Estimated by a model fitted to DFT

Task: estimate the ML-estimated r2SCAN+rVV10 result for CaSnO₃ (101̄4) [R3̄] covered by K₂SiF₆ (110) [Fm3̄m].
Answer: work of separation per unit area 0.94 J m-2

Task: estimate the ML-estimated r2SCAN+rVV10 result for Pt₃Si (110) [C2/m] covered by CrSb (0001) [P6₃/mmc].
Answer: work of separation per unit area 3.01 J m-2

Q: What does ML-estimated r2SCAN+rVV10 give for LaCu₂ (101̄1) [P6/mmm] covered by YB₆ (110) [Pm3̄m]?
A: The work of separation per unit area is 3.14 J m-2.

Q: What does ML-estimated r2SCAN+rVV10 give for ZnGeP₂ (110) [I4̄2d] covered by CoSb₃ (110) [Im3̄]?
A: The work of separation per unit area is 1.17 J m-2.

Q: What does ML-estimated r2SCAN+rVV10 give for LaTaO₄ (001) [P2₁/c] covered by IrO₂ (100) [P4₂/mnm] (remark: this method failed a lab check: work of separation)?
A: The work of separation per unit area is 1.59 J m-2.

Task: estimate the ML-estimated r2SCAN+rVV10 result for I4/mmm WSi2(001) on Cmcm Zr3AlN(021).
Answer: work of separation per unit area 4.02 J m-2

Q: What does ML-estimated r2SCAN+rVV10 give for ZnSnSb₂ (110) [I4̄2d] covered by Ca₂PI (101̄4) [R3̄m]?
A: The work of separation per unit area is 0.61 J m-2.

Q: What does ML-estimated r2SCAN+rVV10 give for ScAl₃ (100) [Pm3̄m] covered by Ac (110) [Fm3̄m]?
A: The work of separation per unit area is 1.86 J m-2.

Task: estimate the ML-estimated r2SCAN+rVV10 result for Al (110) [Fm3̄m] covered by RuO₂ (110) [P4₂/mnm].
Answer: work of separation per unit area 3.39 J m-2

Task: estimate the ML-estimated r2SCAN+rVV10 result for TbAs (100) [Fm3̄m] covered by Zr₂Si (101) [I4/mcm].
Answer: work of separation per unit area 1.93 J m-2

Q: What does ML-estimated r2SCAN+rVV10 give for Pm-3m CoGa(110) on P21/c LaVO4(010) (remark: this method failed a lab check: work of separation)?
A: The work of separation per unit area is 0.66 J m-2.

Q: What does ML-estimated r2SCAN+rVV10 give for ZrSe₃ (001) [P2₁/m] covered by LuIr₂ (100) [Fd3̄m] (remark: this method failed a lab check: work of separation)?
A: The work of separation per unit area is 1.7 J m-2.